Values estimated by a neural network for possibly hypothetical materials (not simulated directly)

We ran ML-HSE06 + SOC on In0.5625Al0.4375As0.25P0.75/Zn0.125Mg0.875S0.0625Se0.9375 on GaAs(001) (remark: this method failed a lab check) and found that its CBO (Zn0.125Mg0.875S0.0625Se0.9375 − In0.5625Al0.4375As0.25P0.75) is 0.01 eV.
We ran ML-HSE06 + SOC on the AlP0.0625Sb0.9375/Hg0.0625Zn0.9375Te heterojunction, pseudomorphic on GaSb(110) (remark: this method failed a lab check) and found that its CBO (Hg0.0625Zn0.9375Te − AlP0.0625Sb0.9375) is -0.03 eV.
When In0.125Ga0.875As0.625P0.375/InP on InP(110) is calculated with ML-HSE06 + SOC (remark: this method failed a lab check), the CBO (InP − In0.125Ga0.875As0.625P0.375) is 0.21 eV.
We ran ML-HSE06 + SOC on the Zn0.375Mg0.625S/Hg0.5Zn0.4375Cd0.0625S heterojunction, pseudomorphic on ZnS0.8125Te0.1875(001) (remark: this method failed a lab check) and found that its CBO (Hg0.5Zn0.4375Cd0.0625S − Zn0.375Mg0.625S) is -1.51 eV.